Estimated by a model fitted to DFT

Fm-3m Pd(100) grown on P42/nmc ZrO2(001) | ML-predicted r2SCAN+rVV10 (remark: this method failed a lab check: work of separation) | ideal work of separation (W_sep): 1.34 J/m^2
Ga(010)/Ni2B(101) (CuAl2 structure) | ML-predicted r2SCAN+rVV10 (remark: this method has passed no lab check, and failed one on pairs that react) | separation work: 3.34 J/m^2
Cmc21 WP2(010) on R-3 TiNb3O6(10-11) | ML-predicted r2SCAN+rVV10 (remark: this method failed a lab check: work of separation) | ideal work of separation (W_sep): 0.85 J/m^2
Cmcm NiB(010) grown on Pm-3m YbPd(110) | ML-predicted r2SCAN+rVV10 | ideal work of separation (W_sep): 2.74 J/m^2
I4mm Pb2ZrTiO6(100) [perovskite (110)] grown on Pnma LaScO3(100) | ML-predicted r2SCAN+rVV10 | ideal work of separation (W_sep): 2.79 J/m^2
Fm-3m CsH(100) grown on F-43m HfPdSn(100) | ML-predicted r2SCAN+rVV10 | ideal work of separation (W_sep): 1.24 J/m^2
W(110)/LaGaO3(100) (orthorhombic perovskite structure) | ML-predicted r2SCAN+rVV10 (remark: this method failed a lab check: a work of adhesion's change between two substrates) | separation work: 2.39 J/m^2
P42/mnm IrO2(100) grown on Pm-3m TiRu(100) | ML-predicted r2SCAN+rVV10 | ideal work of separation (W_sep): 6.11 J/m^2
Fm-3m K2PtCl6(100) on P-31m Li2ZrF6(10-10) | ML-predicted r2SCAN+rVV10 | ideal work of separation (W_sep): 0.22 J/m^2
Pnma Ca3AsN(100) grown on Pm-3m KZnF3(110) | ML-predicted r2SCAN+rVV10 | ideal work of separation (W_sep): 0.68 J/m^2
R-3 Pd20Te7(01-12) grown on I4/mcm Cr5B3(112) | ML-predicted r2SCAN+rVV10 | ideal work of separation (W_sep): 3.71 J/m^2
P6422 TaSi2(10-10) grown on Pm-3m LaPd3(110) | ML-predicted r2SCAN+rVV10 | ideal work of separation (W_sep): 3.73 J/m^2
P2/c GdTaO4(11-1) grown on P21/c SrNb2O6(011) | ML-predicted r2SCAN+rVV10 | ideal work of separation (W_sep): 0.94 J/m^2
P6/mmm NdGa2(0001) grown on C2/m Ta2Te3(20-1) | ML-predicted r2SCAN+rVV10 | ideal work of separation (W_sep): 1.53 J/m^2
I4/mmm VNi3(101) grown on P-3m1 Co2AlSi2(0001) | ML-predicted r2SCAN+rVV10 | ideal work of separation (W_sep): 4.54 J/m^2
P63/mmc NiAs(10-10) on Fd-3m YNi2(111) | ML-predicted r2SCAN+rVV10 | ideal work of separation (W_sep): 3.17 J/m^2
Pm-3m CuAu3(100) grown on P42/mnm V8N(100) | ML-predicted r2SCAN+rVV10 | ideal work of separation (W_sep): 4.18 J/m^2
P-6m2 WC(10-10) grown on Fm-3m Rb2PtCl6(111) | ML-predicted r2SCAN+rVV10 (remark: this method failed a lab check: work of separation) | ideal work of separation (W_sep): 0.29 J/m^2
I4/mcm Mo2B(001) grown on I4/m Zr5Te4(100) | ML-predicted r2SCAN+rVV10 | ideal work of separation (W_sep): 2.11 J/m^2
P63/mmc Pm(0001) grown on I4/mcm W5Si3(100) | ML-predicted r2SCAN+rVV10 | ideal work of separation (W_sep): 3.01 J/m^2
P63/mmc Zn(0001) grown on I-42m Ag2ZnSnS4(001) | ML-predicted r2SCAN+rVV10 (remark: this method failed a lab check: work of separation) | ideal work of separation (W_sep): 0.84 J/m^2
Pm-3m YPt3(100) grown on F-43m AlAs(110) | ML-predicted r2SCAN+rVV10 (remark: this method failed a lab check: work of separation) | ideal work of separation (W_sep): 3.3 J/m^2
I4/m Ti5Se4(110) on Fm-3m TiN(100) | ML-predicted r2SCAN+rVV10 | ideal work of separation (W_sep): 1.04 J/m^2
Pmmn TaNi3(010) grown on Pm-3m LaCd(100) | ML-predicted r2SCAN+rVV10 | ideal work of separation (W_sep): 3.71 J/m^2